ML-r2SCAN+rVV10 with HSE06 band edges gives Ir(001) on a SrF₂(111) substrate an electron barrier of 4.28 eV.

ML-r2SCAN+rVV10 with HSE06 band edges predicts that Y(0001) on a LaAlO₃(101̄4) substrate has an electron barrier of 0.80 eV.

ML-r2SCAN+rVV10 with HSE06 band edges gives TiN(001) on Si-ended La2SiO5(010) (X1 oxyorthosilicate structure) an electron barrier of 1.24 eV.

ML-r2SCAN+rVV10 with HSE06 band edges gives Cu(001) on CaO(001) (rock salt structure) an electron barrier of 2.62 eV.